Within ML-r²SCAN + SOC, LiSr4CuO4(CO3)2 in I-42m is found to have an α (VB spin splitting) of 0.0228 eV Å.